At the ML-r²SCAN+rVV10 with HSE06 band edges level, cubic InSb (111)A covered by monoclinic Ni3Sn4 (001) (remark: this method failed a lab check) shows an electron barrier of 0.0 eV. According to ML-r2SCAN meta-GGA, W2MgLi2O8(10-1) [P-1] has an ionization potential of 7.4 eV. At the ML-r²SCAN+rVV10 level, Al2CaSi2As2 [R-3m] shows an estimated band gap of 0.5 eV. According to ML-r2SCAN meta-GGA, the (100) surface of CuAlAsO [P4/nmm] has a surface energy of 0.7 J/m².